Learned estimates of DFT results for possibly hypothetical materials (not calculations):

Crystal, Theory, Valence offset (film less substrate) [eV]
hexagonal MoSe2(0001)/rhombohedral LaCuO2(11-20) heterojunction, ML-r2SCAN+rVV10 with HSE06 band edges, -0.05